Approximate values from a learned model for possibly hypothetical materials (not calculations).

| crystal | space group | system | theory | remark | result |
|---|---|---|---|---|---|
| tetragonal Zn₄BeO₅(210) surface | I4̄ | from the bulk band edges | ML-HSE06 | - | ionization potential 7.06 eV |
| amorphous SiO2/HfO2 with an oxide layer of 50% Lu and 50% Rb | - | - | ML-r²SCAN | a learned potential made the glass; this method failed a lab check; the HfO2 is largely crystalline | shift in threshold voltage -1.133 V |
| Ca6ZrO8 | Fm-3m | - | ML-r2SCAN, quasi-harmonic to first order | - | αV/3 at 300 K (r2SCAN) 11.1 10⁻⁶/K |
| triclinic CrZr₁₅O₇N₁₇ | P1 | - | ML-r²SCAN | - | formation energy per atom -2.21 eV per atom |
| cobalt(0001) coating on magnesium carbonate (101̄4) (calcite structure) | - | - | ML-r2SCAN+rVV10 with HSE06 band edges | - | n-type Schottky barrier height 2.74 eV |
| triclinic Y₂Te₅(001) surface | P1̄ | - | ML-r²SCAN | - | specific surface energy 0.14 J/m2 |
| orthorhombic BaCaMgSbAs | Cmc2₁ | temp. 300 K | ML-r2SCAN+rVV10 | - | phonon thermal conductivity of the isotopically pure crystal 2.38 W m-1 K-1 |
| RbNaNiAs2 | Cmcm | (131) surface | ML-r2SCAN+rVV10 | - | ionization potential 2.88 eV |
| hexagonal ZnIrMg | P6̄2m | - | ML-PBEsol | - | ρ(300 K) 14.6 μΩ-cm |
| La2ThO4Te | P4/mmm | - | ML-r2SCAN+rVV10 | - | shear elastic modulus 47.6 GPa |
| Nb2Se3 on Ga2AsSb(001) | - | - | ML-r²SCAN | - | interfacial energy 0.69 J/m2 |
| Al₀.₈₂Zr₀.₁₄Hf₀.₀₄O₁.₅₉ glass | - | - | ML-r2SCAN+rVV10 | a learned potential made the glass | ρ 3.92 g/cm³ |
| Mg3Ga on amorphous HfO2 | - | - | ML-r²SCAN | a learned potential made the glass | unrelaxed work of separation 1.92 J/m2 |
| orthorhombic AgAlTeSe | I2₁2₁2₁ | Ba_Ag center | ML-r2SCAN+rVV10 with HSE06 band edges | further charges may be stable | (+/0) donor level above the valence band 2.02 eV |
| CuZn(110) coating on lithium gallate (100) (β-NaFeO2 structure) | - | - | ML-r2SCAN+rVV10 with HSE06 band edges | - | n-type Schottky barrier height 1.79 eV |
| orthorhombic Ba₂Ca₃Mg₂ | Cmmm | - | ML-r²SCAN | - | plasma frequency ωp 2.62 eV |